Surrogate-model predictions

Crystal	Space group	Case	Theory	Remark	Result
wurtzite ZnO	P63mc	C_O-Ca_Zn pair	estimated HSE06	shallow levels aren't counted	+4/+2 charge-state transition energy above the VBM 0.51 eV
α-quartz SiO2	-	Mg on Si's site next to interstitial O	ML-estimated HSE06	shallow levels aren't counted	+1/0 level relative to the VBM 1.37 eV
anatase TiO2	-	I on O's site next to N on O's site	ML-predicted HSE06	shallow levels aren't counted	thermodynamic charge transition level (+6/0) from the valence band 2.05 eV
orthorhombic Si2N2O	-	Ti replacing a Si atom next to the Si vacancy	ML-estimated HSE06	shallow levels aren't counted	E(+1/0) − E_VBM 1.09 eV
CaF2	Fm-3m	vacancy-mediated sulfur diffusion, fluorite-type, on F's site, paired with a vacancy of F, charge -2	surrogate r2SCAN	-	migration barrier 2.98 eV
monoclinic HfO2	P21/c	Be_i-Ni_i complex	ML-predicted HSE06	-	binding energy (positive if they attract) (Be_i(0) + Ni_i(-1) → Be_i–Ni_i(-1)) 0.62 eV
zinc blende SiGe	-	C interstitial paired with a vanadium interstitial, ordered arrangement of the alloy atoms	surrogate HSE	shallow levels aren't counted	transition level above valence band (+1/0) 0.4 eV
zinc-blende GaSb	-	Al on Ga's site next to O on Sb's site	ML-HSE06	-	complex binding energy, Al_Ga(0) + O_Sb(+1) → Al_Ga–O_Sb(+1) 0.43 eV
alpha-Ge	-	Co_Ge substitutional defect immediately neighbouring B substituting for Ge	ML-estimated HSE06	-	energy gain upon B_Ge(-1) + Co_Ge(0) → B_Ge–Co_Ge(-1) 0.06 eV
4H-SiC	-	interstitial Cr next to interstitial Ni	ML-HSE06	shallow levels aren't counted	0/-1 level, VBM-referenced 3.02 eV
α-Al2O3	-	C_Al substitution next to substitutional S on the O sublattice	ML-estimated HSE06	shallow levels aren't counted	-2/-3 charge-state transition energy above the VBM 6.21 eV
ZB GaAs	-	nearest-neighbour configuration of O on the As sublattice and one Fe atom in place of a host Ga atom	ML-predicted HSE06	shallow levels aren't counted	ε(0/-2) above the valence band maximum 1.3 eV
HfSiO4	I41/amd	Zr at a site normally held by Si in the first coordination shell of substitutional Ta on the Hf site	estimated HSE06	-	defect-pair binding energy for Ta_Hf(-3) + Zr_Si(0) → Ta_Hf–Zr_Si(-3) 0.84 eV
diamond	-	Si_C-Sn_C complex	surrogate HSE06	-	fixed-charge binding energy (q = +1) -2 eV
LiTaO3	R3c	Mn migration by the interstitial mechanism, rhombohedral, charge +3	ML-predicted r2SCAN	-	migration barrier 1.86 eV
Ti	-	substitutional Br on the Ti sublattice diffusing with a Ti vacancy, hcp	surrogate r2SCAN	-	diffusion barrier 0.93 eV
Si-I	-	K on Si's site next to Sb on Si's site	ML-predicted HSE06	shallow levels aren't counted	transition level below conduction band (0/-1) 0.34 eV
wurtzite AlN	-	Mg atom occupying an Al site paired with a Si atom occupying a N site	ML-predicted HSE06	-	energy gain upon Mg_Al(0) + Si_N(+5) → Mg_Al–Si_N(+5) 3.3 eV
zircon (ZrSiO4)	-	substitutional niobium on the zirconium sublattice next to substitutional zinc on the silicon sublattice	estimated HSE06	-	E_B (neutral) 3.31 eV
2H-WSe2	-	1NN complex of Re at a site normally held by W with substitutional Ca on the W site	ML-estimated HSE06	shallow levels aren't counted	transition level below conduction band (0/-1) 1.12 eV
tetragonal ZrO2	-	O-site N with an adjacent O vacancy in the -1 charge state	estimated HSE06	-	migration enthalpy 2.45 eV
ZrN	Fm-3m	Pd migration by the vacancy mechanism, rock-salt, on N's site, paired with a vacancy of N	ML-r2SCAN	-	migration barrier 3.54 eV
crystalline InGaZnO4, with Ga and Zn ordered in rows	-	K at a Ga site next to interstitial H	surrogate HSE06	-	binding energy of the 0 complex 1.06 eV
HfZrO4	Pc	substitutional Al on the Hf sublattice paired with the Zr vacancy, an ordered alloy	estimated HSE06	shallow levels aren't counted	-3/-5 level, VBM-referenced 2.22 eV